Surrogate-model predictions

According to estimated HSE06, Pt migration by the interstitial mechanism in ZnSe (F-43m) (zinc-blende, charge 0) has a migration barrier of 0.73 eV.

According to ML-estimated HSE06, La on Hf's site next to interstitial Cr in HfZrO4 (Pc) (an ordered alloy) has a binding energy (positive if they attract) (La_Hf(-1) + Cr_i(+4) → La_Hf–Cr_i(+3)) of 0.94 eV.